Neural-network predictions:

ML-r2SCAN+rVV10 with HSE06 band edges predicts that ML ZrNCl supported on Pb(100) (remark: this method failed a lab check) has an n-SBH of 0.2 eV.
ML-r2SCAN+rVV10 with HSE06 band edges predicts that ML ZrNCl supported on ZrSiSe (remark: this method failed a lab check) has an n-SBH of 0.4 eV.